README: all listed values are machine-learned estimates of what the stated method would give and should not be cited as calculations or measurements. Some random noise has been added.

At the surrogate r2SCAN level, the segregation energy (negative when the best interface site is more stable than a site inside the semiconductor) for interstitial S at the interface between Sn and Si(110) (remark: an idealized interface) is about -2.4 eV.
This section concerns an interface between amorphous Zr0.7La0.3O1.85 and Si(001) containing substitutional Te on the Si site (remark: an idealized interface; a learned potential made the glass), whose segregation energy per atom (most stable interface position minus a position inside the semiconductor) in surrogate r2SCAN is -0.45 eV.
Entry for an interstitial Cu atom at the interface between Be and Si(110) (remark: an idealized interface): surrogate r2SCAN interface segregation energy = about -1.62 eV.
Surrogate r2SCAN best-site segregation energy for the B_i defect placed at the CoSi-on-Si(111) interface (remark: an idealized interface): -3.6 eV.
Result for the LaGe (relaxed from COD 7222537)/Si(111) heterointerface hosting substitutional P (remark: an idealized interface), surrogate r2SCAN level, dopant segregation energy (positive if the dopant prefers the semiconductor interior to every interface site): -1.55 eV.
Surrogate r2SCAN predicts the dopant segregation energy (positive if the dopant prefers the semiconductor interior to every interface site) for Sn on the Ge sublattice at the plane of contact between Hf5Si3 and Ge(001) (remark: an idealized interface) to be about -0.36 eV.
For P occupying one Si site at an interface site in the Rh2Si/Si(111) stack (remark: an idealized interface), the energy of segregation (dopant at the optimal interface site minus dopant in the semiconductor) at the surrogate r2SCAN level of theory is -1.1 eV.
The table lists the surrogate r2SCAN interfacial dopant segregation energy for one Ni atom in an interstitial position at the buried interface of Ir2Si (Co2Si type)-covered Ge(110) (remark: an idealized interface) as -1.7 eV.
